hexagonal WN(10-12)/cubic CaO(100) interface; ML-r2SCAN+rVV10 with HSE06 band edges (remark: this method failed a lab check); electron Schottky barrier 1.53 eV
P63/mmc Mg(0001) on P42/mnm SnO2(100); ML-r2SCAN+rVV10 with HSE06 band edges (remark: this method failed a lab check); electron Schottky barrier -0.73 eV
cubic YB6(110)/orthorhombic PdS2(001) interface; ML-r2SCAN+rVV10 with HSE06 band edges (remark: this method failed a lab check); electron Schottky barrier 0.37 eV
hexagonal ScB2(0001)/trigonal TiS2(0001) interface; ML-r2SCAN+rVV10 with HSE06 band edges (remark: this method failed a lab check); electron Schottky barrier 0.14 eV
Im-3m K(111) on P-4m2 InGaSb2(100) [zincblende (110)]; ML-r2SCAN+rVV10 with HSE06 band edges (remark: this method failed a lab check); electron Schottky barrier -0.10 eV
tetragonal Ta5Ge3(110)/half-Heusler HoNiSb(110) interface; ML-r2SCAN+rVV10 with HSE06 band edges (remark: this method failed a lab check; 4f levels left out); electron Schottky barrier 0.20 eV
B20 PdGa(110)/tetragonal Ba2SnO4(001) interface; ML-r2SCAN+rVV10 with HSE06 band edges (remark: this method failed a lab check); electron Schottky barrier 1.30 eV
fcc Al(100)/tetragonal XeF2(101) interface; ML-r2SCAN+rVV10 with HSE06 band edges (remark: this method failed a lab check); electron Schottky barrier 0.84 eV
cubic VH2(111)/trigonal BaMg2Sb2(0001) interface; ML-r2SCAN+rVV10 with HSE06 band edges (remark: this method failed a lab check); electron Schottky barrier 0.59 eV
Fm-3m Au(111) on I4mm BaSrTi2O6(100) [perovskite (110)]; ML-r2SCAN+rVV10 with HSE06 band edges (remark: this method failed a lab check); electron Schottky barrier 0.46 eV
Pm-3m ScRh3(100) on Pnma CaZrO3(100); ML-r2SCAN+rVV10 with HSE06 band edges (remark: this method failed a lab check); electron Schottky barrier 1.49 eV
I4/mcm Co2B(211) on R-3m CdCl2(0001); ML-r2SCAN+rVV10 with HSE06 band edges (remark: this method failed a lab check); electron Schottky barrier 0.53 eV